Calculated results with some random noise added

Task: estimate the approximate DFT-r2SCAN result for Y migration by the vacancy mechanism in HfO2 [P21/c] (monoclinic, on Hf's site, paired with a vacancy of Hf, charge -5) (remark: The guest and the vacancy have formal charges of one sign, so they may repel, and be kept together only by the definition).
Answer: [0 0 1] migration barrier 2.49 eV

Q: What does approximate DFT-r2SCAN give for As migration by the vacancy mechanism in SiC [P63mc] (4H, on Si's site, paired with a vacancy of Si, charge +1) (remark: The program warned of excitonic_instability at the lowest form or on the highest hop, so an electronic state may not be the lowest; At the highest saddle the closed shell isn't the lowest electronic state; If the spin changes on the way, to 2 unpaired electrons, the barrier in r2SCAN could be as low as 5.51 eV)?
A: The E_m (along [1 2 0] and possibly other directions) is 6.41 eV.

Q: What does approximate DFT-HSE06 give for a B-for-Ga substitution neighboring an As-for-N substitution in wurtzite GaN [No. 186] (remark: As_N–B_Ga(+4) may not be converged)?
A: The complex binding energy for As_N• + B_Ga• + 2 h⁺ -> (As_N–B_Ga)•••• (isolated defects minus complex) is 2.34 eV.